Q: What does ML-r²SCAN+rVV10 give for CaScCuTe3 (space group Cmcm)?
A: The conduction-band density-of-states effective mass is 0.97 mₑ.

Task: estimate the ML-r²SCAN+rVV10 result for La2Rb2Si3S10 (space group Cmce).
Answer: conduction-band density-of-states effective mass 4.4 mₑ